Formula & Space group & Method & Average linear thermal expansion coefficient at 300 K [ppm/°C] \\
\hline
V3Ir & Pm-3n & ML-DFT-r2SCAN & 6.0 \\